Predictions of a model fitted to DFT:

| crystal | space group | functional | remark | result |
|---|---|---|---|---|
| Mg5Ga2 on AlAs(001) | - | ML-r2SCAN meta-GGA | - | interfacial energy 0.27 J/m^2 |
| non-crystalline Ge31.3Si2O66.7 | - | ML-r²SCAN with HSE06's shift | a learned potential made the glass; this method failed a lab check | predicted Tauc-plot optical bandgap 4.97 eV |
| hexagonal WS2(0001) deposited on rhombohedral NaYS2(0001) | - | ML-r²SCAN+rVV10 with HSE06 band edges | - | valence-band edge of the film above that of the substrate -0.73 eV |
| amorphous Te43Se57 | - | ML-r²SCAN+rVV10 | a learned potential made the glass | mass density ρm 5.04 g/cm^3 |
| orthorhombic Au2InGa4 | Immm | ML-r2SCAN meta-GGA | - | predicted band gap 0.00 eV |
| non-crystalline germanium-antimony-sulfur (32 at.% Ge, 24 at.% Sb and 44 at.% S) | - | ML-r²SCAN+rVV10 | a learned potential made the glass | elastic modulus (E) 30.2 GPa |
| monoclinic Ca4Hf2As4Pd3O22 | C2/m | ML-r2SCAN meta-GGA | without LO-TO splitting | ω_max(Γ) 878 1/cm |
| orthorhombic B4As3P | Pmc21 | ML-r²SCAN+rVV10 | - | average linear thermal expansion coefficient at 300 K 4.2 ×10⁻⁶ K⁻¹ |
| (0 1 0) orthorhombic RhZrTe4 surface | Pmn21 | ML-r2SCAN meta-GGA | - | surface formation energy 0.09 J/m^2 |
| amorphous Zr0.7Si0.3O2 on monolayer WS2 | - | ML-r²SCAN with hybrid band edges | a learned potential made the glass; this method failed a lab check | conduction-band edge of the insulator above that of the semiconductor 1.56 eV |
| tetragonal NiCu2As2 | I4/mmm | ML-r²SCAN, quasi-harmonic to first order | - | αV/3 at 300 K (r2SCAN) 17.3 ×10⁻⁶ K⁻¹ |
| Co4Al3Ge | Pmmm | ML-DFT (PBEsol) | - | shear modulus G 100 GPa |